Estimates, from a fitted model

Moreover, CaCoBr2O7 has an ML-estimated C_11 of 70 GPa.